ordered LaGa3Cu4Te3.5Se4.5 in R3m by ML-DD-RSH-CAM with spin-orbit coupling => predicted band gap 1.26 eV
amorphous Al51B41Mg8 oxide by ML-r²SCAN (remark: a learned potential made the glass) => static dielectric constant 6.46